{"formula": "C10H16F6N10O2Ge", "sg": "P-1", "xc": "ML-r2SCAN+rVV10", "conduction-band effective mass [m_e]": 7.4}
{"formula": "MgZnS2", "sg": "Cm", "case": "Zn on the S site", "xc": "ML-HSE06", "remark": "further charges may be stable", "(0/-1) charge transition level above the VBM [eV]": 3.36}
{"formula": "crystalline IrMo on amorphous HfO2 with 4.5 O/nm² between them", "xc": "ML-r2SCAN", "remark": "a learned potential made the glass", "work of separation W_sep without relaxation [J/m^2]": 2.95}
{"formula": "Ce(001) in contact with YF3(010)", "xc": "ML-r2SCAN+rVV10", "remark": "this method failed a lab check", "work of separation W_sep [J/m^2]": 0.65}
{"formula": "Ba3Ag2Sn2", "sg": "C2/m", "xc": "ML-r2SCAN", "shear modulus [GPa]": 13.7}
{"formula": "aluminum tantalate (AlTaO4)", "sg": "C2/m", "case": "vacancy on the O sublattice", "xc": "ML-DD-RSH-CAM", "remark": "further charges may be stable", "(+1/0) charge transition level above the VBM [eV]": 5.38}
{"formula": "Ba2SrO3", "sg": "Immm", "case": "at 300 K", "xc": "ML-r2SCAN", "isotopically pure lattice thermal conductivity [W/m-K]": 2.76}
{"formula": "SnFe8(11-26)", "sg": "R-3", "xc": "ML-r2SCAN", "E_vac − EF [eV]": 4.09}
{"formula": "BaAcScZrO6", "sg": "P1", "xc": "ML-r2SCAN", "static dielectric constant κ": 35.2}
{"formula": "trigonal Te(10-10) covered by hexagonal GaN(11-20)", "xc": "ML-r2SCAN+rVV10 with HSE06 band edges", "ΔEv (GaN relative to Te) [eV]": -1.51}
{"formula": "amorphous 52.7Y2O3–47.3SiO2 (mol%)", "xc": "ML-HSE06", "remark": "a learned potential made the glass", "predicted bandgap energy with band tails included [eV]": 5.40}
{"formula": "amorphous 61.9SiO2–17.3Ta2O5–19TiO2–1.8La2O3 (mol%)", "xc": "an ML model of a learned potential", "dens. [g/cm^3]": 3.92}